Formula & Symmetry & System & Functional & Remark & Result \\
\hline
bcc Mo(110) on top of tetragonal BaZrN2(001) & - & - & ML-r2SCAN+rVV10 & this method failed a lab check & work of separation W_sep 1.01 J/m^2 \\
LiVBr14 & P1, No. 1 & - & ML-r2SCAN+rVV10 & - & E_f -0.47 eV per atom \\
LiCu2PS4 & I-42m, No. 121 & - & ML-DFT-r2SCAN & - & bulk modulus B 67 GPa \\
InGa2Sb & Pmmm, No. 47 & - & ML-DFT-r2SCAN & - & bare plasma frequency ω_pl 8.55 eV \\
Ni2NbCu & Fm-3m & (100) surface & ML-DFT-r2SCAN & - & WF 4.64 eV \\
Ti3Ru2 & P4/mmm, No. 123 & - & ML-DFT-r2SCAN & - & bulk modulus B 192 GPa \\
Sb3W on top of a-HfO2 & - & - & ML-DFT-r2SCAN & a learned potential made the glass & unrelaxed work of separation 0.27 J/m^2 \\
NiScAlS4 & Cmc21 & - & ML-r2SCAN+rVV10 & - & effective hole mass 1.39 m_0 \\
monolayer WS2 on Ru(10-11) & - & - & ML-r2SCAN+rVV10 with HSE06 band edges & this method failed a lab check & n-type barrier height 0.87 eV \\
KNa4Ca4V4O16F & I-4 & - & ML-DFT-r2SCAN & without LO-TO splitting & highest optical phonon frequency at Γ 900 cm⁻¹ \\
Zn0.8125Cd0.1875S0.625Te0.375/Zn0.5Cd0.5S0.25Se0.75 heterostructure grown on In0.25Ga0.75As(110) & - & - & ML-HSE06 with spin–orbit coupling & this method failed a lab check & E_c(Zn0.5Cd0.5S0.25Se0.75) - E_c(Zn0.8125Cd0.1875S0.625Te0.375) -0.33 eV \\
BaSb2PbO10 & R-3c, No. 167 & - & ML-DFT-r2SCAN & without LO-TO splitting & highest optical phonon frequency at Γ 789 cm⁻¹ \\